Estimates, from a fitted model

Columns: ML-estimated high-frequency dielectric constant; ML-estimated atomic volume Ω [Å³]; ML-estimated static dielectric constant
Ho₂CuO₄: 5.7 12.24 17
MgSr₃Ta₂O₉: 3.95 12.82 27
Lu₂CoS₄: 6.3 21.6 13
Cr1.3Y0.7O3: 4.57 11.13 12
EuS₃Sc: 7.7 21.5 18
Bi₀.₇₃Y₀.₂₇VO₄: 5.2 13.66 32
Be₃P₂ (beryllium phosphide): 8.2 12.79 11
RbGa(MoO₄)₂ [P3̄m1]: 3.19 17.06 6.8